# ML estimates (not calculations)

[ML-DFT (r2SCAN)] ScRhIr2B (space group P4/mmm): bulk resistivity at room temperature = 26.4 uOhm cm
[ML-DFT (r2SCAN)] Zr₄MgLiN₆ (space group Pmmm, no. 47): bulk resistivity at room temperature = 39.2 uOhm cm